Surrogate-model predictions for possibly hypothetical materials (not simulated directly).

Task: estimate the ML-r²SCAN+U and HSE06 result for CuO4PdSr (space group Imma).
Answer: low-frequency dielectric constant 10.4

Task: estimate the ML-DFT (r2SCAN) result for Cd4Te5Zn (space group R3m).
Answer: low-frequency dielectric constant 10.6